Estimated by a model fitted to DFT

compound, space group, case, theory, remark, result
w-aluminum nitride, -, silver replacing aluminum next to lithium replacing aluminum, estimated HSE06, -, binding energy (positive if they attract) (Ag_Al(-1) + Li_Al(-1) → Ag_Al–Li_Al(-2)) 0.04 eV
monoclinic ZrO2, P21/c, Cl on O's site next to interstitial N, surrogate HSE06, shallow levels aren't counted, transition level above valence band (+2/0) 2.35 eV
cubic scandium oxide, -, lanthanum replacing scandium next to zinc replacing scandium, ML-predicted HSE06, -, binding energy (positive if they attract) (between neutral defects) 0.5 eV
corundum alumina, -, "arsenic interstitial migration, triply positive", surrogate HSE06, -, migration barrier 3.13 eV
tetragonal germanium dioxide, -, fluorine replacing oxygen next to chlorine in an interstitial position, ML-HSE06, shallow levels aren't counted, transition level below conduction band (+2/0) 1.32 eV
monoclinic HfO2, P21/c, N on O's site next to Sn on Hf's site, estimated HSE06, shallow levels aren't counted, transition level above valence band (+3/+2) 1.4 eV
zinc-blende gallium arsenide, "F-43m, no. 216", lithium replacing gallium next to phosphorus replacing arsenic, estimated HSE06, -, binding energy (positive if they attract) (Li_Ga(0) + P_As(0) → Li_Ga–P_As(0)) 0.41 eV
wurtzite zinc oxide, -, aluminum replacing zinc next to carbon replacing oxygen, ML-predicted HSE06, -, binding energy (positive if they attract) (Fermi level at mid-gap) -0.04 eV
silicon-I, -, gold substitutional next to chlorine in an interstitial position, surrogate HSE06, -, binding energy (positive if they attract) (between neutral defects) 1.64 eV
molybdenite (molybdenum disulfide), "P6_3/mmc, no. 194", germanium replacing molybdenum next to zinc replacing molybdenum, estimated HSE06, -, binding energy (positive if they attract) (Ge_Mo(-1) + Zn_Mo(-1) → Ge_Mo–Zn_Mo(-2)) 0.22 eV
InGaZnO4, P2/m, "Ge on Ga's site next to Zr on In's site, an ordered alloy", ML-HSE06, -, binding energy (positive if they attract) (Ge_Ga(+1) + Zr_In(+1) → Ge_Ga–Zr_In(+2)) -0.22 eV
bixbyite indium oxide, -, carbon replacing indium next to copper replacing indium, estimated HSE06, shallow levels aren't counted, transition level above valence band (+1/0) 1.14 eV
ordered zinc-blende GaInAs2, -, "silicon interstitial migration, doubly negative", ML-HSE06, -, migration barrier 0.84 eV
alpha-quartz SiO2, P3221, C on O's site next to P on O's site, ML-estimated HSE06, shallow levels aren't counted, transition level below conduction band (0/-1) 2.78 eV
zinc-blende SiGe, F-43m, "In on Ge's site next to Sn on Si's site, an ordered alloy", ML-estimated HSE06, -, binding energy (positive if they attract) (In_Ge(-1) + Sn_Si(0) → In_Ge–Sn_Si(-1)) -0.04 eV
c-boron nitride, -, fluorine replacing nitrogen next to antimony replacing boron, surrogate HSE06, -, binding energy (positive if they attract) (F_N(+2) + Sb_B(+2) → F_N–Sb_B(+4)) -2.35 eV
HZO, "Pc, no. 7", "zirconium on the oxygen site next to lithium in an interstitial position, an ordered alloy", surrogate HSE06, shallow levels aren't counted, transition level below conduction band (+1/0) 1.11 eV
A-type lanthanum oxide, -, germanium replacing lanthanum next to tin replacing lanthanum, surrogate HSE06, shallow levels aren't counted, transition level above valence band (0/-2) 3.65 eV
4H-silicon carbide, -, bismuth replacing carbon next to fluorine in an interstitial position, ML-estimated HSE06, -, binding energy (positive if they attract) (Bi_C(+1) + F_i(+1) → Bi_C–F_i(+2)) 0.5 eV
diamond-cubic Ge, Fd-3m, interstitial Co next to interstitial N, ML-estimated HSE06, -, binding energy (positive if they attract) (between neutral defects) 1.3 eV
beta-gallium oxide, -, germanium replacing gallium next to manganese in an interstitial position, ML-predicted HSE06, -, binding energy (positive if they attract) (Ge_Ga(+1) + Mn_i(+3) → Ge_Ga–Mn_i(+4)) -1.12 eV
zinc-blende boron arsenide, -, "beryllium interstitial migration, doubly positive", ML-predicted r2SCAN, -, migration barrier 1.32 eV
diamond (carbon), -, oxygen substitutional next to cobalt in an interstitial position, estimated HSE06, shallow levels aren't counted, transition level above valence band (+1/0) 2.12 eV
zinc-blende aluminum arsenide, -, "tungsten interstitial migration, net charge 0", estimated r2SCAN, -, migration barrier 1.49 eV
β-silicon nitride, -, carbon replacing silicon next to yttrium replacing silicon, ML-predicted HSE06, shallow levels aren't counted, transition level above valence band (-1/-2) 4.5 eV
wurtzite GaN, P63mc, Ti on Ga's site next to interstitial Na, ML-estimated HSE06, -, binding energy (positive if they attract) (Ti_Ga(+1) + Na_i(+1) → Ti_Ga–Na_i(+2)) -0.36 eV
HfSiO4, I41/amd, C on Si's site next to Mo on Si's site, estimated HSE06, -, binding energy (positive if they attract) (C_Si(-2) + Mo_Si(0) → C_Si–Mo_Si(-2)) 1.08 eV
ZB indium phosphide, -, fluorine replacing phosphorus next to iron in an interstitial position, estimated HSE06, shallow levels aren't counted, transition level below conduction band (+1/0) 0.5 eV
Si2N2O, Cmc21, F on O's site next to interstitial K, ML-HSE06, shallow levels aren't counted, transition level above valence band (+2/0) 2.8 eV
zinc-blende ZnS, -, silver replacing zinc next to copper replacing zinc, ML-estimated HSE06, shallow levels aren't counted, transition level above valence band (+1/0) 0.12 eV
bulk 2H-tungsten disulfide, -, "phosphorus interstitial migration, singly positive", ML-estimated r2SCAN, -, migration barrier 1.17 eV